Machine-learning estimates, not calculations

Within surrogate r2SCAN+rVV10, the KDyS₂ (101̄4)/HfS₃ (001) interface is found to have a work of separation of 0.32 J/m². Within surrogate r2SCAN+rVV10, the Nb₃Te (100)/Ca₄Sb₂O (001) interface (remark: this method failed a lab check: work of separation) is found to have a work of separation of 1.31 J/m². the YB₂ (101̄1)/MgB₄ (001) interface was studied in surrogate r2SCAN+rVV10 (remark: this method failed a lab check: work of separation), where its work of separation equals 2.5 J/m². R-3m NaYS2(0001) on P-6c2 BaTiSi3O9(0001) was studied in surrogate r2SCAN+rVV10, where its work of separation equals 0.9 J/m². Within surrogate r2SCAN+rVV10, the LaRu₂ (100)/Ta₂GaC (0001) interface is found to have a work of separation of 4.37 J/m². Fm-3m Co(111) on Pnma Pt3Ge2(001) was studied in surrogate r2SCAN+rVV10, where its work of separation equals 2.68 J/m². the ZrNi₃ (101̄0)/Ga₂Te₅ (100) interface was studied in surrogate r2SCAN+rVV10 (remark: this method failed a lab check: work of separation), where its work of separation equals 2.27 J/m². Within surrogate r2SCAN+rVV10, I4/mmm In(110) on C2/m SrBi2O4(100) (remark: this method failed a lab check: work of separation) is found to have a work of separation of 0.33 J/m².